Learned estimates of DFT results for known or invented materials (not first-principles results):

Task: estimate the ML-r2SCAN result for LaMg2Ca2 (Ibam, No. 72).
Answer: crystal binding energy relative to isolated atoms 2.33 eV atom⁻¹

Task: estimate the ML-r2SCAN result for Th4CaS10 (I4/m).
Answer: crystal binding energy relative to isolated atoms 5.84 eV atom⁻¹

Task: estimate the ML-r²SCAN+rVV10 result for Al2Se (P-3, No. 147).
Answer: crystal binding energy relative to isolated atoms 3.79 eV atom⁻¹

Task: estimate the ML-r²SCAN+rVV10 result for Mg3Ge4Se (I4/mcm).
Answer: crystal binding energy relative to isolated atoms 3.41 eV atom⁻¹

Q: What does ML-r²SCAN+rVV10 give for rubidium hexabromotellurate (P4/mnc, No. 128)?
A: The crystal binding energy relative to isolated atoms is 2.63 eV atom⁻¹.

Task: estimate the ML-r2SCAN result for Re6RuPt (P-6m2).
Answer: crystal binding energy relative to isolated atoms 7.37 eV atom⁻¹

Task: estimate the ML-r2SCAN result for AlSc2N3 (C2/c, No. 15).
Answer: crystal binding energy relative to isolated atoms 6.18 eV atom⁻¹

Q: What does ML-r2SCAN give for Pt2Zn10ScMgLa (Fmmm, No. 69)?
A: The crystal binding energy relative to isolated atoms is 2.80 eV atom⁻¹.

Task: estimate the ML-r2SCAN result for La3Bi3B4 (P-3m1).
Answer: crystal binding energy relative to isolated atoms 5.01 eV atom⁻¹

Task: estimate the ML-r2SCAN result for Co3RhSr3 (Cmcm, No. 63).
Answer: crystal binding energy relative to isolated atoms 3.49 eV atom⁻¹

Task: estimate the ML-r²SCAN+rVV10 result for Pt2CoSe6 (C2/m, No. 12).
Answer: crystal binding energy relative to isolated atoms 4.08 eV atom⁻¹

Task: estimate the ML-r2SCAN result for Y4Sc15Si30Ge8Ir13 (P-6m2, No. 187).
Answer: crystal binding energy relative to isolated atoms 5.70 eV atom⁻¹

Task: estimate the ML-r²SCAN+rVV10 result for MnCuNbS4 (P-1).
Answer: crystal binding energy relative to isolated atoms 4.70 eV atom⁻¹

Task: estimate the ML-r2SCAN result for Sc8Si2Ge (C2/m, No. 12).
Answer: crystal binding energy relative to isolated atoms 4.65 eV atom⁻¹

Q: What does ML-r²SCAN+rVV10 give for Al2Li4Na4I3Br3Cl8 (P1, No. 1)?
A: The crystal binding energy relative to isolated atoms is 3.32 eV atom⁻¹.

Task: estimate the ML-r²SCAN+rVV10 result for Sr3Tb4Te12Pb3 (P21).
Answer: crystal binding energy relative to isolated atoms 4.26 eV atom⁻¹